Within ML-DFT-r2SCAN, Ca2YF8 [C2/m, monoclinic] is found to have a formation energy of -3.82 eV per atom. a copper(111) contact to antimonene monolayer was studied in ML-r²SCAN+rVV10 with HSE06 band edges (remark: this method failed a lab check), where its electron barrier equals 0.69 eV. LaRhPd2 [P4/mmm, tetragonal] was studied in ML-DFT-r2SCAN, where its bulk modulus equals 130 GPa. melt-quenched amorphous 75HfO2-15ZrO2-10BaO (mol%) was studied in ML-r²SCAN+rVV10 (remark: a learned potential made the glass), where its density equals 8.32 g/cm³. Within ML-DFT-r2SCAN, the (100) surface of Ti2CuSi2 [C2/m] is found to have a surface energy of 2.04 J/m². Sm4MgGa6Al6 [Im-3m] was studied in ML-r²SCAN, quasi-harmonic to first order, where its mean linear thermal expansion at 300 K by r2SCAN equals 15.2 10⁻⁶/K. Within ML-r²SCAN with HSE06 band edges, Co on Cu's site in CuRhO2 [R-3m] (in the growth that favours it most) (remark: further charges may be stable) is found to have a formation energy with Fermi level in mid gap of 1.00 eV. Within ML-r²SCAN+rVV10, 2L-Mn2SbS2 (remark: this method failed a lab check) is found to have a work of separation of 0.458 J/m². Within ML-r²SCAN and r²SCAN+rVV10, AgBiS2 [P63mc] is found to have a static dielectric constant of 51.7. amorphous Hf60La40 oxynitride with 19% N was studied in ML-r²SCAN with HSE06's shift (remark: a learned potential made the glass; this method failed a lab check), where its estimated Tauc gap equals 3.84 eV. Within ML-r²SCAN with HSE06's shift, melt-quenched amorphous 56.8ZnO-33.9ZrO2-9.3B2O3 (mol%) (remark: a learned potential made the glass; this method failed a lab check) is found to have an estimated Tauc gap of 4.46 eV. the (010) MgCo2Ge2 surface [Cmcm, orthorhombic] was studied in ML-RPBE, where its adsorption energy of C by RPBE equals 3.12 eV. Pb5Bi4Sn2Te13 [P-1, triclinic] was studied in ML-DFT-r2SCAN, where its shear modulus equals 17.1 GPa. Within ML-r²SCAN+rVV10, As2CNH3F14 [P21/m, monoclinic] is found to have an electron effective mass of 1.04 electron masses. Within ML-DFT-r2SCAN, cadmium selenide (000-1) contacted by ZrNi is found to have an interface energy of -0.46 J/m². Within ML-DFT-r2SCAN, Ca8P5F [I-4] is found to have an electron effective mass of 0.93 electron masses. Within ML-r²SCAN+U on a learned potential's paths, V_O migration in TlBaPtTaO6 [F-43m, cubic] (ion charge: -2, path: the easiest) is found to have a migration barrier of 1.19 eV. Within ML-PBEsol + spin-orbit coupling, Ti5Cr12Si2P11 [P2/m, monoclinic] is found to have a phonon-limited resistivity at 300 K of 132 μΩ cm. a nickel disilicide (110) contact to zirconium disulfide monolayer was studied in ML-r²SCAN+rVV10 with HSE06 band edges (remark: this method failed a lab check), where its electron barrier equals 0.35 eV. Within ML-r²SCAN+rVV10, melt-quenched amorphous Sb23S13Ga5Se59 (remark: a learned potential made the glass) is found to have a density of 4.70 g/cm³. Within ML-r²SCAN+rVV10, a nickel monoaluminide (110) contact to platinum disulfide monolayer is found to have a unrelaxed work of separation of 1.35 J/m². The neutral oxygen vacancy (V_O) in Mg3Sc2MoO9 [P-3m1, trigonal] (O-rich growth conditions) was studied in ML-DFT-r2SCAN, where its formation energy equals 3.97 eV. Within ML-r²SCAN+rVV10, copper peroxide [Pnma, orthorhombic] is found to have an estimated band gap of 0.00 eV. Within ML-r²SCAN+U and HSE06, CuPtO2 [Cmme] is found to have an electronic permittivity of 6.91.